Learned estimates of DFT results for materials that may not exist:

amorphous GeO1.53N0.313; ML-r2SCAN (remark: a learned potential made the glass); estimated E_g (with band tails) 2.8 eV
BaSnO3–LaAl0.5Sc0.5O3 heterointerface grown on SrTiO3(001); an ML model of a dielectric-dependent hybrid with spin–orbit coupling (remark: this method failed a lab check); conduction band step from the first layer to the second layer 3.3 eV
Ti4Hf5O18 (P321); ML-r2SCAN; estimated VBM–CBM gap 3.4 eV
amorphous Zn48P36Y16 oxide; ML-r2SCAN+rVV10 (remark: a learned potential made the glass); mass density ρ_m 4.2 g cm⁻³
YMg2ZnSbP2 (011) surface (P1); ML-RPBE; RPBE ΔE_ads(*H) 0.4 eV
AgNbO3/LaAl0.5Y0.5O3 on SrTiO3(001); an ML model of a dielectric-dependent hybrid with spin–orbit coupling (remark: this method failed a lab check); conduction band step from the first layer to the second layer 3.6 eV
K2Hf3SnSO12 (P2); ML-r2SCAN; electronic contribution to the dielectric constant from r2SCAN 3.2
hexagonal HfB2(11-20)/tetragonal MnF2(100) interface; ML-r2SCAN+rVV10 with HSE06 band edges (remark: this method failed a lab check); n-type Schottky barrier height 2.4 eV